Estimates, from a fitted model

For each compound: ML-estimated band gap [eV]; ML-estimated thermal conductivity λ [W/(m K)]; ML-estimated enthalpy of formation from the elements [eV/atom]
Y2.2Sm0.8Ge5N9O, 3.21 4.99 -1.0
SrV2F7, 4.54 1.92 -3.5
Bi2Pb5S2Cl16, 2.78 0.383 -1.0
KBiSO, 1.70 1.10 -1.2
MgAl3AgS6, 3.59 1.37 -1.3
YCr0.05Mo0.95N3, 1.65 6.5 -1.0
In0.8Ga0.2As0.11P0.89, 1.49 9.3 -0.37
Cs0.08TaTl2.92S4, 2.27 0.410 -0.73